ML estimates:

According to ML-r²SCAN+rVV10 with HSE06 band edges, tetragonal AlInAs2(100) [zincblende (110)] deposited on orthorhombic GdAlO3(001) (remark: 4f levels left out) has a valence band step from GdAlO3 to AlInAs2 of 3.45 eV.
According to ML-r²SCAN+rVV10 with HSE06 band edges, Imm2 SrSi6N8(010) on P-1 HfZrO4(001) [baddeleyite (001)] has a valence band step from HfZrO4 to SrSi6N8 of 1.93 eV.
At the ML-r²SCAN+rVV10 with HSE06 band edges level, orthorhombic BaAu2P4(001) deposited on orthorhombic BiTaO4(010) shows a valence band step from BiTaO4 to BaAu2P4 of 2.39 eV.
According to ML-r²SCAN+rVV10 with HSE06 band edges, tetragonal CuAlS2(101) deposited on chalcopyrite MgGeP2(110) has a valence band step from MgGeP2 to CuAlS2 of -0.20 eV.